Estimated by a model fitted to DFT

At the ML-r2SCAN+rVV10 level, P21/m NbSe3(001) on I4/mcm BaTe2(112) (remark: this method failed a lab check: work of separation) shows a work per unit area to separate the interface into two free surfaces of 0.57 J/m².

At the ML-r2SCAN+rVV10 level, hexagonal WC(11-20) deposited on orthorhombic Ta3S2(010) shows a work per unit area to separate the interface into two free surfaces of 1.53 J/m².

According to ML-r2SCAN+rVV10, tetragonal Sn(101) deposited on cubic PbSe(100) (remark: this method failed a lab check: work of separation) has a work per unit area to separate the interface into two free surfaces of 0.65 J/m².

According to ML-r2SCAN+rVV10, cubic C(110) deposited on rhombohedral RbHoO2(0001) has a work per unit area to separate the interface into two free surfaces of 0.44 J/m².

At the ML-r2SCAN+rVV10 level, tetragonal ZrS(001) deposited on hexagonal ScB2(11-20) shows a work per unit area to separate the interface into two free surfaces of 2.1 J/m².

At the ML-r2SCAN+rVV10 level, Fm-3m NdTe(100) on Cc Cu2GeS3(010) (remark: this method failed a lab check: work of separation) shows a work per unit area to separate the interface into two free surfaces of 1.23 J/m².

According to ML-r2SCAN+rVV10, hexagonal TiB2(10-11) deposited on orthorhombic GeSe(100) (remark: this method failed a lab check: work of separation) has a work per unit area to separate the interface into two free surfaces of 1.39 J/m².

At the ML-r2SCAN+rVV10 level, face-centered cubic Al(110) deposited on hexagonal YSi2(11-20) shows a work per unit area to separate the interface into two free surfaces of 1.37 J/m².

At the ML-r2SCAN+rVV10 level, face-centered cubic Pb(100) deposited on cubic BaS(100) (remark: this method failed a lab check: work of separation) shows a work per unit area to separate the interface into two free surfaces of 0.44 J/m².

According to ML-r2SCAN+rVV10, cubic ScAs(100) deposited on tetragonal CaHCl(001) (remark: this method failed a lab check: work of separation) has a work per unit area to separate the interface into two free surfaces of 0.73 J/m².

At the ML-r2SCAN+rVV10 level, P63/m Nb3Se4(10-10) on Pm-3m CoGa(110) shows a work per unit area to separate the interface into two free surfaces of 1.54 J/m².

According to ML-r2SCAN+rVV10, I4/mmm SrGa4(112) on I-4 ZnIn2Te4(100) (remark: this method failed a lab check: work of separation) has a work per unit area to separate the interface into two free surfaces of 0.76 J/m².

According to ML-r2SCAN+rVV10, monoclinic TaAs2(20-1) deposited on cubic YSe(100) has a work per unit area to separate the interface into two free surfaces of 2.1 J/m².

According to ML-r2SCAN+rVV10, face-centered cubic Au(100) deposited on cubic ErSb(100) has a work per unit area to separate the interface into two free surfaces of 1.78 J/m².

At the ML-r2SCAN+rVV10 level, cubic Ca(111) deposited on cubic AlAs(111)B (remark: this method failed a lab check: work of separation) shows a work per unit area to separate the interface into two free surfaces of 1.98 J/m².

At the ML-r2SCAN+rVV10 level, TiSi2(001) (Fddd) deposited on orthorhombic RuGa2(001) (remark: this method failed a lab check: work of separation) shows a work per unit area to separate the interface into two free surfaces of 4.02 J/m².